Within ML-r2SCAN+rVV10, C15H12ClF2N3O3 (space group P-1) is found to have a mean electron effective mass of 8.4 m_e.
SrBa2WO6 (space group P-1) was studied in ML-r²SCAN, where its mean electron effective mass equals 0.90 m_e.
LuGa(AlO3)2 (space group R-3) was studied in ML-r²SCAN, where its mean electron effective mass equals 0.40 m_e.
Ba2HTeO6 (space group P1) was studied in ML-r²SCAN, where its mean electron effective mass equals 4.0 m_e.